Surrogate-model predictions

Calculations on ZnGeN₂ (010) grown on cubic CdSe (110) with ML-r2SCAN+rVV10 yield an ideal work of separation (W_sep) of 0.69 J/m^2. With ML-r2SCAN+rVV10, we obtain for Fd-3m PrMg2(100) on P63/mmc ZrNi3(0001) an ideal work of separation (W_sep) of 2.9 J/m^2. Calculations on Sr₂Ta₂O₇ (010) grown on SnO (001) with ML-r2SCAN+rVV10 yield an ideal work of separation (W_sep) of 0.34 J/m^2. With ML-r2SCAN+rVV10, we obtain for LaS (100) grown on Ni₃Se₂ (011̄2) an ideal work of separation (W_sep) of 1.27 J/m^2. Calculations on Ta₂N (0001) grown on Hf₃Al₃C₅ (0001) with ML-r2SCAN+rVV10 yield an ideal work of separation (W_sep) of 3.88 J/m^2. Calculations on ZnAl₂O₄ (110) grown on Mg₂Sn (110) with ML-r2SCAN+rVV10 yield an ideal work of separation (W_sep) of 1.28 J/m^2. Calculations on PtTe (0001) grown on KMgF₃ (100) with ML-r2SCAN+rVV10 (remark: this method failed a lab check: work of separation) yield an ideal work of separation (W_sep) of 0.25 J/m^2. With ML-r2SCAN+rVV10, we obtain for CrO₂ (101) grown on NiCl₂ (0001) (remark: this method failed a lab check: work of separation) an ideal work of separation (W_sep) of 0.32 J/m^2. Calculations on CaSnF₆ (011̄2) grown on ZnAl₂O₄ (111) with ML-r2SCAN+rVV10 yield an ideal work of separation (W_sep) of 2.11 J/m^2. With ML-r2SCAN+rVV10, we obtain for Au (111) grown on Ta₅Si₃ (211) an ideal work of separation (W_sep) of 3.32 J/m^2. Calculations on Ni₃Se₂ (101̄1) grown on AlSb (110) with ML-r2SCAN+rVV10 (remark: this method failed a lab check: work of separation) yield an ideal work of separation (W_sep) of 0.86 J/m^2. Calculations on Mn₂Au (001) grown on ThN (111) with ML-r2SCAN+rVV10 yield an ideal work of separation (W_sep) of 2.96 J/m^2. Calculations on MoSi₂ (110) grown on NbC (100) with ML-r2SCAN+rVV10 yield an ideal work of separation (W_sep) of 2.34 J/m^2. Calculations on Fd-3m Lu2Sn2O7(110) on F-43m CuI(110) with ML-r2SCAN+rVV10 yield an ideal work of separation (W_sep) of 0.43 J/m^2. With ML-r2SCAN+rVV10, we obtain for the α-cristobalite-type SiO₂ (101)–Ca (111) interface (remark: this method failed a lab check: a work of adhesion's change between two substrates) a separation work of 0.76 J/m^2. With ML-r2SCAN+rVV10, we obtain for P63/mmc Mg(0001) on P63/mmc Co(0001) an ideal work of separation (W_sep) of 2.57 J/m^2. With ML-r2SCAN+rVV10, we obtain for Im-3m Li(110) on P63/mmc RhTe(10-10) an ideal work of separation (W_sep) of 1.97 J/m^2. With ML-r2SCAN+rVV10, we obtain for LaSe (100) grown on HgIn (101̄4) an ideal work of separation (W_sep) of 1.26 J/m^2. Calculations on hexagonal NbN (101̄0) grown on CoSi (110) with ML-r2SCAN+rVV10 yield an ideal work of separation (W_sep) of 2.53 J/m^2. Calculations on Ti₅Al₂C₃ (0001) grown on Co₂MnSn (111) with ML-r2SCAN+rVV10 yield an ideal work of separation (W_sep) of 4.73 J/m^2. Calculations on TiSe (101̄0) grown on InNbO₄ (111̄) with ML-r2SCAN+rVV10 (remark: this method failed a lab check: work of separation) yield an ideal work of separation (W_sep) of 1.51 J/m^2. Calculations on ZrTe (101̄0) grown on TiSi₂ (111) (Fddd) with ML-r2SCAN+rVV10 yield an ideal work of separation (W_sep) of 0.65 J/m^2. Calculations on Ba₂PCl (101̄4) grown on BaH₂ (011) with ML-r2SCAN+rVV10 yield an ideal work of separation (W_sep) of 0.61 J/m^2. Calculations on Fe (110) grown on Co₂B (101) with ML-r2SCAN+rVV10 yield an ideal work of separation (W_sep) of 4.28 J/m^2.